Machine-learning estimates for materials that may not exist.

ML-r²SCAN predicts that a crystalline W3ZrN4 electrode on a-ZrO2 (remark: a learned potential made the glass; this method failed a lab check) has an effective metal work function of 4.24 eV.

ML-r²SCAN+rVV10 gives In16Se8Te76 glass (remark: a learned potential made the glass) a mass per unit volume of 5.72 g/cm³.